Neural-network predictions (not simulated directly):

[ML-r2SCAN] Ba2Zn2GeSi [P-6m2]: bulk modulus B = 47.7 GPa
[ML-r2SCAN] Ba2CaAl2 [R-3m]: estimated Eg = 0.00 eV
[ML-r2SCAN] amorphous Ni51B30W14Ta5 (remark: a learned potential made the glass): density = 11.07 g/cm3
[an ML model of a dielectric-dependent hybrid + spin-orbit coupling] β-In0.25Ga1.75O3/β-Al1.25In0.25Ga0.5O3 on β-Al1.5Ga0.5O3(010) (remark: this method failed a lab check): conduction band lineup (β-Al1.25In0.25Ga0.5O3 measured from β-In0.25Ga1.75O3) = 1.06 eV
[ML-r2SCAN+rVV10] Ta2BiOsO9 [P21/c]: bulk modulus B = 139 GPa
[ML-DD-RSH-CAM] HfZr2N4 [C2/m], Ga at the Zr position (remark: further charges may be stable): (0/−) charge transition level above the VBM = 0.23 eV
[ML-r2SCAN+rVV10 with HSE06 band edges] P63mc CuI(11-20)/I-43d Bi4Ge3O12(110) heterointerface: valence band lineup (CuI measured from Bi4Ge3O12) = 2.22 eV
[ML-r2SCAN, quasi-harmonic to first order] Pa3Au3Si4 [I-43d]: αV/3 at 300 K (r2SCAN) = 10.5 ppm/°C
[ML-r2SCAN+rVV10 with HSE06 band edges] Sn(100) on top of Sr-terminated SrHfO3(010): n-type Schottky barrier = 2.17 eV
[ML-r2SCAN with hybrid band edges] amorphous Zr0.6Si0.4O1.22N0.52 on monolayer WS2 (remark: a learned potential made the glass; this method failed a lab check): conduction-band offset ΔEc (Zr0.6Si0.4O1.22N0.52 minus WS2) = 1.22 eV
[ML-r2SCAN] H3KHf2O6 [I4mm]: formation energy from the elements = -2.46 eV atom⁻¹
[ML-r2SCAN+rVV10] Fm-3m LiI(100) on Fm-3m TaN(100) (remark: this method failed a lab check): work of interfacial separation = 0.60 J/m2
[ML-r2SCAN] H in Cu at 800 K: GB segregation free energy = -0.20 eV
[ML-HSE06] BiHgO2Cl [P21/m] (remark: without LO-TO splitting): highest phonon wavenumber at q = 0 (without LO–TO splitting) = 583 cm⁻¹
[ML-r2SCAN+D4] Li2LaCu4 [R-3m]: estimated Eg = 0.00 eV
[ML-r2SCAN] SmMn2Si2 [I4/mmm]: modulus of rigidity = 75 GPa